Surrogate-model predictions

With ML-estimated HSE06, we obtain for C at an interstitial site directly beside B occupying one Hf site in monoclinic HfO2 (remark: shallow levels aren't counted) a -1/-3 level, VBM-referenced of 4.14 eV.